P-3m1 La2O2S (0001) with a C2/c Y2SiO5 (10-1) overlayer, lattice match 2 was studied in ML-r²SCAN+rVV10 (remark: this method failed a lab check), where its work of separation equals 1.24 J/m². Within ML-r²SCAN+rVV10, C2/c BiVO4 (110) with a Ccce AuSn4 (010) overlayer (remark: this method failed a lab check) is found to have a work of separation of 0.49 J/m². Within ML-r²SCAN+rVV10, Fd-3m Si (100) with a P-3m1 MgO2H2 (0001) overlayer (remark: this method failed a lab check) is found to have a work of separation of 0.24 J/m². Within ML-r²SCAN+rVV10, Fm-3m Mg2Si (110) with a Cmcm HfGe2 (001) overlayer (remark: this method failed a lab check) is found to have a work of separation of 1.36 J/m². Within ML-r²SCAN+rVV10, F-43m ZnS (110) with a P-3m1 Nd2O2Se (01-11) overlayer (remark: this method failed a lab check) is found to have a work of separation of 0.59 J/m². C2/c ZnSiO3 (110) with a Fm-3m Au (110) overlayer was studied in ML-r²SCAN+rVV10 (remark: this method failed a lab check), where its work of separation equals 0.81 J/m². P4/nmm BaZrN2 (001) with a P42/mnm CrO2 (100) overlayer was studied in ML-r²SCAN+rVV10 (remark: this method failed a lab check), where its work of separation equals 1.29 J/m². Within ML-r²SCAN+rVV10, Fd-3m ZnAl2O4 (100) with a P63mc GaN (10-10) overlayer (remark: this method failed a lab check) is found to have a work of separation of 2.91 J/m². Within ML-r²SCAN+rVV10, I-4 Ni3P (100) with an I4/mcm W5Si3 (101) overlayer (remark: this method failed a lab check) is found to have a work of separation of 4.33 J/m². Ia-3 Tm2O3 (110) with an Im-3m Mo (110) overlayer was studied in ML-r²SCAN+rVV10 (remark: this method failed a lab check), where its work of separation equals 1.58 J/m². Within ML-r²SCAN+rVV10, P2/c ScTaO4 (010) with a Fm-3m NaCl (110) overlayer (remark: this method failed a lab check) is found to have a work of separation of 0.64 J/m². C2/m As2Te3 (001) with a P6/mmm YGa2 (10-11) overlayer was studied in ML-r²SCAN+rVV10 (remark: this method failed a lab check), where its work of separation equals 1.22 J/m².